Estimates, from a fitted model

For each compound: ML-estimated bulk modulus [GPa]; ML-estimated highest phonon frequency [cm⁻¹]; ML-estimated linear thermal expansion coefficient [10⁻⁶ K⁻¹]; ML-estimated heat conductivity [W/m·K]
Na<sub>0.94</sub>K<sub>0.06</sub>HF<sub>2</sub> | 26.0 1700 29 2.89
Zn<sub>0.18</sub>Os<sub>0.82</sub> (P6<sub>3</sub>/mmc, no. 194) | 323 220 6.7 32.7
Gd<sub>4</sub>Si(SeO)<sub>4</sub> (C2/m, no. 12) | 88 740 11 1.57
Ti<sub>4</sub>N<sub>3</sub> (C2/m, no. 12) | 235 610 8 22.1
Zn2W3N | 250 590 7.8 12.4
Fe(IO<sub>3</sub>)<sub>2</sub> | 41.5 860 17 2.30
Fe<sub>1.26</sub>Mg<sub>0.74</sub>SiO<sub>4</sub> | 143 980 8 3.28
B<sub>2</sub>Mo<sub>3</sub>C<sub>0.76</sub>O<sub>0.24</sub> | 318 770 7.0 24.4
La2Ir2O7 | 179 650 8 3.16
Zr2.66Sn1.34 | 109 230 10 15.1
SiB<sub>2</sub> | 165 960 5.3 63
Rh(FeSb<sub>3</sub>)<sub>4</sub> | 101 270 12 2.82
CeCuN<sub>2</sub> (P4/nmm, no. 129) | 147 630 9 8.6
Ni<sub>3</sub>Al<sub>2</sub>Si<sub>6</sub>O<sub>18</sub> | 126 1100 6.2 4.17
GeZrAg2 | 115 210 14 16.4
NaH<sub>6</sub>NO<sub>6</sub> | 19.1 3400 33 1.12
Sr3Mn6Zn6Sb6As4 | 46.4 240 15 1.90
Ta<sub>2</sub>Cl | 79 300 13 6.1
Ce<sub>0.95</sub>La<sub>0.05</sub>S<sub>1.95</sub> | 79 340 14 1.63
FeMoSe<sub>4</sub> | 35.5 350 13 4.30
MoW3O11 | 111 1000 2.8 5.2
Cr<sub>0.72</sub>Re<sub>0.28</sub> | 265 330 8 16.6
MgMnH<sub>9</sub> | 30.0 2200 22 3.15
Mg(BrO3)2 | 21.3 900 38 2.19
Ce4NiMg | 33.9 230 15 0.86
Sr3Cr2(GeO4)3 | 131 820 9 3.23
Ge<sub>0.42</sub>TePb<sub>0.58</sub> | 32.3 160 16 0.66
Co<sub>0.69</sub>Al<sub>2.31</sub>O<sub>4</sub> | 217 800 7.7 7.8
La<sub>4</sub>Ga<sub>2</sub>CuO<sub>10</sub> | 123 750 9 2.59
Zn<sub>6</sub>TiO<sub>5</sub> (P6<sub>3</sub>/mcm, no. 193) | 117 610 13 3.34
Al<sub>0.8</sub>Eu<sub>6.32</sub>Ta<sub>0.8096</sub>V<sub>0.0704</sub> | 20.4 160 25 0.99
BaFeNiP<sub>2</sub> | 76 360 13 13.6